Predictions of a model fitted to DFT for real and hypothetical materials (not calculations)

1. SiZr4S8 in F-43m: ML-HSE estimated band gap 0.0 eV
2. CuV2O6 in C2: ML-r2SCAN+U hole mass 9 m_e
3. monoclinic NbLa2N3 in C2/c: ML-r²SCAN estimated band gap 0.0 eV
4. ML PtS2 in contact with VTe2: ML-r2SCAN+rVV10 with HSE06 band edges (remark: this method failed a lab check) electron barrier 0.7 eV